A fitted model's guesses for real and hypothetical materials (not calculations).

With ML-PBEsol, we obtain for Ca3Ir4Cu4 in I-43m a bulk modulus of 129 GPa. With ML-r2SCAN+rVV10 with HSE06 band edges, we obtain for an Al-for-In substitution in Ba3InSe4Br in I4/mcm (remark: further charges may be stable) a transition level above valence band (+1/0) of 0.22 eV. With ML-r2SCAN+rVV10 with HSE06 band edges, we obtain for a film of Cr(110) on LaScO3(010) an electron barrier of 2.22 eV. With ML-r2SCAN, we obtain for β-Ga2O3(100) contacted by MnSi an interface energy of 2.04 J/m². With ML-r2SCAN, we obtain for Ca in the Cu matrix (T = 500 K) a free energy of segregation to grain boundaries of -1.39 eV. Calculations on a stack with a mixed oxide of sodium (75%) and vanadium (25%) between amorphous SiO2 and amorphous HfO2 with ML-r2SCAN (remark: a learned potential made the glass; this method failed a lab check; the HfO2 is largely crystalline) yield a threshold shift of -1.340 V. With ML-r2SCAN with HSE06 band edges, we obtain for a missing F atom in barium fluorogermanate (BaGeF6) in R-3m (remark: further charges may be stable) a transition level above valence band (+1/0) of 5.41 eV. Calculations on CuGaTe2(110) (I-42d) deposited on KI(100) (Fm-3m) with ML-r2SCAN+rVV10 (remark: this method failed a lab check) yield a work of separation of 0.16 J/m². Calculations on CrNb2SiO10 in P-4 with ML-r2SCAN+rVV10 yield an estimated band gap of 2.07 eV. Calculations on amorphous (Al0.81La0.19)2O3 with ML-r2SCAN+rVV10 (remark: a learned potential made the glass) yield a density of 3.94 g/cm³. With ML-r2SCAN, we obtain for Sr4LaZr in Fd-3m an energy of formation of 0.16 eV per atom. With ML-HSE06, we obtain for Rb2BO2(OH) in Pnma an electronic permittivity of 2.34. With ML-r2SCAN+rVV10 with HSE06 band edges, we obtain for monolayer WSe2 on Td-MoTe2 (remark: this method failed a lab check) an electron barrier of 1.21 eV. With ML-r2SCAN, we obtain for the (101) surface plane of Ba3Al2P4 in Pnma an ionization potential of 2.88 eV. Calculations on Nd migration by the interstitial mechanism in GaNd3As4 in P-43m (charge: 3, path: the easiest) with ML-r2SCAN on a learned potential's paths yield a migration barrier of 1.09 eV. With ML-r2SCAN+rVV10, we obtain for a neutral missing Hf atom in Lu4Hf3Se12 in C2/m (μ_Hf at the Hf-rich limit) a defect formation energy of 7.52 eV. With ML-DD-RSH-CAM with spin-orbit coupling, we obtain for MgZn2S3 in Cc an estimated band gap of 4.53 eV. Calculations on a film of Ag2BaSnSe4(010) (I222) on Ga2O3(100) (C2/m) with ML-r2SCAN+rVV10 with HSE06 band edges yield a valence offset (film less substrate) of 2.91 eV. Calculations on Zr2Pt2SiBi in I-42d with ML-HSE06 yield an estimated band gap of 0.11 eV. With ML-r2SCAN+rVV10, we obtain for ZnIn2O2Se2 in Cc a bulk modulus of 70 GPa. Calculations on the (100) surface plane of Mn2CoSi in P4/nmm with ML-r2SCAN yield a surface energy of 1.98 J/m². Calculations on Ba5Ca10Y8Ge4 in C2/m with ML-r2SCAN yield a plasma frequency of 1.09 eV. Calculations on Zn2MnTi2O8 in Cmce with ML-r2SCAN+U yield an estimated band gap of 2.22 eV. With ML-r2SCAN, we obtain for Ir in the Au matrix (T = 900 K) a free energy of segregation to grain boundaries of -0.06 eV.